Estimates, from a fitted model

Table. ML-estimated formation enthalpy [eV/atom].
Ho5Hg3: -0.49
CsP3: -0.38
AsH3O4: -1.19
Rb3Tb3GeSe8: -1.66
Ca5Cu2F14: -3.57
Fe4O: -0.40
ScO2: -3.31
GeBi2S4: -0.36
K2SiCl6: -1.83
cubic Ti3N4 (I-43d): -1.55
KRb2Au2BrO7: -0.87
RbCa2I5: -1.79
BAu: 0.19
Bi1.7Yb0.3Te3: -0.35
cubic Cu3AgSe2 (I4_132): -0.19
AuS: -0.04